Output of a DFT surrogate for real and hypothetical materials (not calculations)

With ML-r²SCAN with spin–orbit coupling, we obtain for TaMg$_2$InO$_6$ (R3) a magnitude of the conduction-band spin splitting of 11.5 meV. Calculations on ordered In$_{0.5}$GaAl$_{0.5}$O$_3$ (C2/c) with ML-r²SCAN with spin–orbit coupling yield a magnitude of the conduction-band spin splitting of 0.0 meV. With ML-r²SCAN with spin–orbit coupling, we obtain for MgH$_6$C$_3$O$_6$ (P2$_1$2$_1$2) a magnitude of the conduction-band spin splitting of 0.0 meV. With ML-r²SCAN with spin–orbit coupling, we obtain for Sn$_2$BeBaS$_6$ (C2/c) a magnitude of the conduction-band spin splitting of 0.0 meV. Calculations on BiAg$_5$F$_8$ (I-4) with ML-r²SCAN with spin–orbit coupling yield a magnitude of the conduction-band spin splitting of 1.2 meV. With ML-r²SCAN with spin–orbit coupling, we obtain for Cu$_2$BaSiSeS$_3$ (P1) a magnitude of the conduction-band spin splitting of 0.0 meV. With ML-r²SCAN with spin–orbit coupling, we obtain for KRbGeSe$_2$Te (C2/m) a magnitude of the conduction-band spin splitting of 0.0 meV. With ML-r²SCAN with spin–orbit coupling, we obtain for Zn$_3$LaAs$_3$ (P6$_3$/mmc) a magnitude of the conduction-band spin splitting of 0.0 meV. Calculations on HfY$_2$Fr$_2$S$_6$ (C2/m) with ML-r²SCAN with spin–orbit coupling yield a magnitude of the conduction-band spin splitting of 0.0 meV. With ML-r²SCAN with spin–orbit coupling, we obtain for IrGd$_6$Cl$_{11}$ (C2/m) a magnitude of the conduction-band spin splitting of 0.0 meV. Calculations on RbH (Fm-3m) with ML-r²SCAN with spin–orbit coupling yield a magnitude of the conduction-band spin splitting of 0.0 meV. Calculations on PbSeO$_3$ (Pnma) with ML-r²SCAN with spin–orbit coupling yield a magnitude of the conduction-band spin splitting of 0.0 meV. Calculations on HfUBaS$_6$ (P-31c) with ML-r²SCAN with spin–orbit coupling yield a magnitude of the conduction-band spin splitting of 0.0 meV. With ML-r²SCAN with spin–orbit coupling, we obtain for Fr$_2$HfB$_2$O$_6$ (R-3m) a magnitude of the conduction-band spin splitting of 0.0 meV. With ML-r²SCAN with spin–orbit coupling, we obtain for Li2SO3 (P-3) a magnitude of the conduction-band spin splitting of 0.0 meV. Calculations on Ta$_2$O$_5$ (C2/c) with ML-r²SCAN with spin–orbit coupling yield a magnitude of the conduction-band spin splitting of 0.0 meV. Calculations on K2HfSeS2 (C2/m) with ML-r²SCAN with spin–orbit coupling yield a magnitude of the conduction-band spin splitting of 0.0 meV. Calculations on BiScTeO$_6$ (P-31c) with ML-r²SCAN with spin–orbit coupling yield a magnitude of the conduction-band spin splitting of 0.0 meV. Calculations on C$_{16}$H$_{18}$Br$_2$O$_2$Sn (P-1) with ML-r²SCAN with spin–orbit coupling yield a magnitude of the conduction-band spin splitting of 0.0 meV. Calculations on RbNF6 (R-3m) with ML-r²SCAN with spin–orbit coupling yield a magnitude of the conduction-band spin splitting of 0.0 meV. With ML-r²SCAN with spin–orbit coupling, we obtain for GaBe$_2$Si$_2$N$_5$ (Cc) a magnitude of the conduction-band spin splitting of 0.0 meV. With ML-r²SCAN with spin–orbit coupling, we obtain for SrMgS2Cl2O7 (P63) a magnitude of the conduction-band spin splitting of 0.0 meV. With ML-r²SCAN with spin–orbit coupling, we obtain for SrNH$_2$Cl (C2/c) a magnitude of the conduction-band spin splitting of 0.0 meV. Calculations on C$_8$H$_3$Sb$_2$Br$_4$MnO$_3$ (P-1) with ML-r²SCAN with spin–orbit coupling yield a magnitude of the conduction-band spin splitting of 0.0 meV. With ML-r²SCAN with spin–orbit coupling, we obtain for Rb3Ca2H7 (I4/mmm) a magnitude of the conduction-band spin splitting of 0.0 meV. With ML-r²SCAN with spin–orbit coupling, we obtain for Fr2Ce3PdPt3Cl22 (P-1) a magnitude of the conduction-band spin splitting of 0.0 meV. With ML-r²SCAN with spin–orbit coupling, we obtain for K2CaMgBr6 (P21/c) a magnitude of the conduction-band spin splitting of 0.0 meV. With ML-r²SCAN with spin–orbit coupling, we obtain for MgCs$_2$I$_3$Br (P2$_1$) a magnitude of the conduction-band spin splitting of 0.1 meV. Calculations on C20H24N2O6 (P-1) with ML-r²SCAN with spin–orbit coupling yield a magnitude of the conduction-band spin splitting of 0.0 meV. Calculations on FrCsK4Br6 (P21) with ML-r²SCAN with spin–orbit coupling yield a magnitude of the conduction-band spin splitting of 0.0 meV. With ML-r²SCAN with spin–orbit coupling, we obtain for MoCe$_3$N$_6$ (Cmc2$_1$) a magnitude of the conduction-band spin splitting of 25.4 meV. Calculations on Rb$_3$PO$_3$F$_2$ (Fmm2) with ML-r²SCAN with spin–orbit coupling yield a magnitude of the conduction-band spin splitting of 0.0 meV.